The following values are all machine-learning estimates of the named functional's results, rather than calculations or measurements. Some random noise has been added.

If ML-estimated r2SCAN is used for one Se atom in place of a host Si atom at the plane of contact between Y and SiGe(100) (remark: an idealized interface), the resulting interface segregation energy (lowest-energy interface site minus semiconductor bulk site) is about -3.2 eV.
With exchange and correlation described by ML-estimated HSE06, the complex binding energy (energy cost of separating the pair) for neutral defects for the (Cr_B–Pd_B) defect complex in hexagonal boron nitride is 1.3 eV.
Within ML-estimated HSE06, the interstitial-to-cluster binding energy for interstitial Au attached to a dopant-vacancy complex of composition Zn4V in diamond-cubic Ge (Fd-3m) (remark: all defects neutral) comes to 4.15 eV.
For the capture energy (drop in energy on adding one neutral interstitial to the neutral cluster) of an interstitial Na atom attached to a complex of one vacancy and four C on adjoining lattice sites in diamond-cubic germanium (Fd-3m, no. 227), ML-estimated HSE06 yields about 4.1 eV.
For a system consisting of an interface between MoN and Si(110) containing the Ni interstitial (remark: an idealized interface), the ML-estimated r2SCAN energy of segregation (dopant at the optimal interface site minus dopant in the semiconductor) is about -0.79 eV.
The ML-estimated HSE06 result for the pair binding energy (positive if bound) for neutral defects of the Pt_i–As_Ge center in zinc-blende SiGe (chemically ordered alloy) is 0.5 eV.
Our ML-estimated r2SCAN estimate of the segregation energy per atom (most stable interface position minus a position inside the semiconductor) for a substitutional Be atom in the interfacial region of NbNi3 (relaxed from COD 1522733)/SiGe(100) (remark: an idealized interface) is about -1.0 eV.
ML-estimated HSE06 puts the binding energy Eb (neutral defects, > 0 is attractive) for a nearest-neighbor Nb(i)–Ba(Ge) pair in diamond-cubic Ge (Fd-3m, no. 227) at 2.06 eV.
Here the relaxed work of adhesion for an overlayer of Pb(001) on LiNbO3(11-20) with O at an areal density of 2.4 nm^-2 at the buried interface (remark: this method failed a lab check: a work of adhesion's change between two substrates) is given by ML-estimated r2SCAN+rVV10 as about 0.80 J m-2.
For the relaxed film-substrate work of separation of the Ag(111)/SnO2(100) stack with C at 9.2 atoms per nm² between the layers (remark: not checked against measurements), ML-estimated r2SCAN yields about 0.3 J m-2.
Q: What is the ML-estimated HSE06 E_b (energy cost of separating the pair) for neutral pair from neutral constituents for the Cu_i-Hf_i complex in zinc blende gallium monoarsenide? A: about 0.4 eV.
Within the ML-estimated HSE06 approximation, the pair binding energy (positive = bound) for neutral pair from neutral constituents for a Be–Li defect pair (Be_Si–Li_i) in zinc-blende Si0.5Ge0.5 (an ordered alloy) takes the value 1.80 eV.
For reference, the ML-estimated r2SCAN relaxed separation work (lower of the values for leaving the impurity on the film or on the substrate) for Tl(0001) on LiTaO3(10-10) with 1.1e15 atoms/cm² of F where the two meet (remark: not checked against measurements) is 0.7 J m-2.
With exchange and correlation described by ML-estimated HSE06, the binding energy (positive if they attract) (between neutral defects) for a sodium dopant on a germanium site next to a phosphorus dopant on a silicon site in zinc-blende Si0.5Ge0.5 (an ordered alloy) is 2.1 eV.
This section concerns Cu on Al's site next to Se on O's site in theta-Al2O3 (C2/m), whose binding energy (positive if they attract) (between neutral defects) in ML-estimated HSE06 is about 1.6 eV.
The entry for a layer of Ag(111) on a substrate of Pd2Si(10-11) with 0.17 ML of Cr sandwiched between them (remark: this method has passed no lab check, and failed one on pairs that react) records the ML-estimated r2SCAN+rVV10 relaxed interfacial work of separation as about 2.3 J m-2.
Question: For a v$_\text{Hf}$-As$_\text{Hf}$ pair in monoclinic HfO$_2$, what is the E$_b$ for neutral pair from neutral constituents (energy cost of separating the pair) in ML-estimated HSE06? Answer: 4.11 eV.
The binding energy (neutral pair relative to its separate neutral parts, positive if bound) for a complex of Fe on the Mo sublattice and one Al atom adsorbed on the sheet at nearest-neighbour separation in single-layer MoS2, according to ML-estimated HSE06, is 2.6 eV.
